# Predictions of a model fitted to DFT for possibly hypothetical materials

Calculations on Zn25Ga6Au9 in #218 with ML-DFT-r2SCAN yield an incompressibility K of 97 GPa.

With ML-DFT-r2SCAN, we obtain for Mg4Pt2InAs in Im-3 an incompressibility K of 84 GPa.

Calculations on BaPt2Cu2 in #12 with ML-DFT-r2SCAN yield an incompressibility K of 92 GPa.

Calculations on AlMn2AsN in #63 with ML-DFT-r2SCAN yield an incompressibility K of 90 GPa.

With ML-DFT-r2SCAN, we obtain for V5Cr4Au in #1 an incompressibility K of 114 GPa.

With ML-r²SCAN+U, we obtain for Fe3V2Ir(AsO4)6 in R3 an incompressibility K of 130 GPa.

Calculations on ScYRh in #107 with ML-DFT-r2SCAN yield an incompressibility K of 72 GPa.

Calculations on La4CoAl in #11 with ML-DFT-r2SCAN yield an incompressibility K of 36 GPa.

With ML-DFT-r2SCAN, we obtain for VPd6Al in #123 an incompressibility K of 184 GPa.

With ML-DFT-r2SCAN, we obtain for La3Pt2ZnIn3 in #156 an incompressibility K of 77 GPa.

Calculations on CaGaB in P4/nmm with ML-DFT-r2SCAN yield an incompressibility K of 56 GPa.

With ML-DFT-r2SCAN, we obtain for Zr2RuPd2 in #139 an incompressibility K of 173 GPa.

With ML-r²SCAN+rVV10, we obtain for Ta2SbS6 in #12 an incompressibility K of 31 GPa.

With ML-DFT-r2SCAN, we obtain for LaCo2HgN in #63 an incompressibility K of 111 GPa.

With ML-DFT-r2SCAN, we obtain for Sm2Mn2Nb3Ag2Mo15 in #119 an incompressibility K of 172 GPa.

Calculations on Nb3Al8WAu6 in #10 with ML-DFT-r2SCAN yield an incompressibility K of 153 GPa.